Properties predicted by machine learning for real and hypothetical materials:

Formula  Theory  Remark  Separation work [J/m²]
cubic SrZrO3(110) with a FeRh(110) overlayer, lattice match 2  ML-r²SCAN+rVV10  this method failed a lab check  1.70
PdS(110) with a MoB2(10-14) overlayer  ML-r²SCAN+rVV10  this method failed a lab check  2.11
Lu2O3(110) with a GdInO3(10-10) overlayer  ML-r²SCAN+rVV10  this method failed a lab check  2.42
Pmmn Ag3Sn(001) on P63/mmc MoSe2(0001)  ML-r²SCAN+rVV10  this method failed a lab check  0.48
Fm-3m Ni(111) on Pm-3m SrMg(110)  ML-r²SCAN+rVV10  this method failed a lab check  2.51
cubic CuI(110) with a Te(10-10) overlayer  ML-r²SCAN+rVV10  this method failed a lab check  0.24
IrSb3(110) with a hexagonal C(0001) overlayer  ML-r²SCAN+rVV10  this method failed a lab check  0.24
SrIn2P2(0001) with a CaMg2N2(0001) overlayer  ML-r²SCAN+rVV10  this method failed a lab check  1.05